Estimates, from a fitted model

Columns: ML-estimated volume per atom [Å³]; ML-estimated bulk modulus [GPa]; ML-estimated formation enthalpy [eV per atom]
KTmSiO4 13.8, 95, -3.34
SrMgSi (P4/nmm) 25, 45.2, -0.45
La2YbS4Cl 24, 67, -2.46
YbAg5 19.8, 82, -0.17
YbNi 18.9, 76, -0.34
AgF4OP 13.6, 24.0, -2.32
LiH3PC2N3O4 10.1, 22.2, -1.11
Rb2V3Zn2H3O12 13.5, 37.1, -2.03
Na2RbTmF6 15.7, 40.2, -3.58
molybdenum tetraiodide 36, 14.9, -0.28
H9AuC5Br3S 13.9, 8.9, -0.07
Li2MnH4(SO5)2 9.9, 43.5, -1.70
SrNbI4.85Cl0.15O16 15.8, 32.4, -0.97
Se6Cl2O11 (P21/m) 16.6, 25.3, -0.81
RbNbB5O11F 12.9, 41.1, -2.71
Ce2Mo3Bi6 25, 74, -0.32